Estimates from a network trained on simulations for materials that may not exist (not first-principles results).

crystal, space group, case, functional, remark, result
monoclinic BiRuSe, #14, "O replacing Se, in the growth regime where the defect forms most readily", ML-r2SCAN with HSE06 band edges, further charges may be stable, formation energy for EF in the middle of the band gap 2.18 eV
orthorhombic calcium orthostannate, #55, "Rb replacing Ca, in the growth regime where the defect forms most readily", ML-r2SCAN with HSE06 band edges, further charges may be stable, formation energy for EF in the middle of the band gap 1.74 eV
monoclinic Mg₃Se₂Te, #9, "vacant Te site, in the growth regime where the defect forms most readily", ML-r2SCAN+rVV10 with HSE06 band edges, further charges may be stable, formation energy for EF in the middle of the band gap 1.82 eV
hexagonal magnesium telluride, #186, Sb replacing Te, "an ML model of the study of a defect (r2SCAN, against HSE06's band edges)", further charges may be stable, "energy of formation of the defect with the Fermi energy at the gap centre, in the growth limit that favours it 0.80 eV"